Properties predicted by machine learning for materials that may not exist (not simulated directly):

ML-r²SCAN gives orthorhombic PbBiO2Br (lead bismuth oxybromide) (Cmcm) a highest LO frequency of the IR-active modes of 529 cm^-1.